- ZrPd9Al2 (P4/mmm): ML-r²SCAN stiffness coefficient c11 232 GPa
- cubic Ca3LaAs3 (P2_13): ML-r²SCAN stiffness coefficient c11 105 GPa
- tetragonal Hf2V2Ir2InGa (P-4m2): ML-r²SCAN stiffness coefficient c11 283 GPa
- tetragonal VRuRhPt (I-4m2): ML-r²SCAN stiffness coefficient c11 432 GPa
- tetragonal Mg18Si3Sb3RuAu3 (P4/mmm): ML-r²SCAN stiffness coefficient c11 114 GPa
- Ba5In3O16 (P-1): ML-r2SCAN+U stiffness coefficient c11 120 GPa
- monoclinic La4RhPd2 (C2/m): ML-r²SCAN stiffness coefficient c11 66 GPa
- hexagonal Ba3MgTe2S3 (P-62m): ML-r2SCAN+rVV10 stiffness coefficient c11 65 GPa
- monoclinic Nb2RhSi2 (C2/m): ML-r²SCAN stiffness coefficient c11 335 GPa
- tetragonal Sr4AgZn (P4/mmm): ML-r²SCAN stiffness coefficient c11 36 GPa
- rhombohedral SnCl2 (tin(II) chloride) (R-3m): ML-r2SCAN+U+rVV10 stiffness coefficient c11 47 GPa
- La3NiAlS7 (P321): ML-r²SCAN stiffness coefficient c11 103 GPa
- Sc3S2Si2 (Immm): ML-r²SCAN stiffness coefficient c11 183 GPa
- rhombohedral Cu2TeSe (R3m): ML-r²SCAN stiffness coefficient c11 85 GPa
- tetragonal Ca2Pd4InAl3 (P-4m2): ML-r²SCAN stiffness coefficient c11 113 GPa
- cubic NaBa2IrO6 (Fm-3m): ML-r²SCAN stiffness coefficient c11 159 GPa
- Mn2ZrTe4 (C2/m): ML-r2SCAN+rVV10 stiffness coefficient c11 75 GPa
- orthorhombic Y4AsSe3 (Cmmm): ML-r2SCAN+rVV10 stiffness coefficient c11 166 GPa
- monoclinic Ba3CuAl3 (C2/m): ML-r²SCAN stiffness coefficient c11 41 GPa
- rhombohedral Cr3Pd3Bi2 (R32): ML-r²SCAN stiffness coefficient c11 134 GPa
- rhombohedral Si4Sb2P (R-3m): ML-r2SCAN+rVV10 stiffness coefficient c11 133 GPa
- tetragonal MgCuSn4 (I4/mcm): ML-r²SCAN stiffness coefficient c11 78 GPa
- LaYTaSn3Pt4 (Cmme): ML-r²SCAN stiffness coefficient c11 185 GPa
- rhombohedral Y8As4P3S (R-3m): ML-r²SCAN stiffness coefficient c11 170 GPa